| formula | symmetry | case | theory | E_vac − E_F [eV] |
|---|---|---|---|---|
| MoGaAs | C2/m | (40-5) surface | ML-r2SCAN | 4.6 |